Machine-learning estimates, not calculations

* monoclinic HfO2, P replacing a Hf atom beside Mg on the Hf site: ML-predicted HSE06 binding energy (positive if they attract) (Mg_Hf(-2) + P_Hf(+1) → Mg_Hf–P_Hf(-1)) 0.96 eV